Y6Mg7Ge10Ir6 (space group C2/c) by ML-r2SCAN → vt 2.8 km s⁻¹
SnCoZr2 (space group P2_1/m) by ML-r2SCAN → vt 2.6 km s⁻¹
ZrCrB3 (space group R-3) by ML-r2SCAN → vt 5.7 km s⁻¹
CrRhB3 (space group Cmcm) by ML-r2SCAN → vt 4.5 km s⁻¹
CaSrSi2 (space group Amm2) by ML-r2SCAN → vt 3.5 km s⁻¹
Sn4SbTe2Se (space group P2/m) by ML-r²SCAN+rVV10 → vt 1.9 km s⁻¹
Al3CuSc2CeGe2 (space group Amm2) by ML-r2SCAN → vt 3.4 km s⁻¹
Sc15Ga (space group P-6m2) by ML-r2SCAN → vt 3.3 km s⁻¹
AgTiSn2 (space group P4/mmm) by ML-r2SCAN → vt 1.9 km s⁻¹
LaNb2B6 (space group Immm) by ML-r2SCAN → vt 5.2 km s⁻¹
SrIrPdAl5 (space group P-3m1) by ML-r2SCAN → vt 2.8 km s⁻¹
Ca3Ga5CuGe3Pd2 (space group Pmmm) by ML-r2SCAN → vt 2.5 km s⁻¹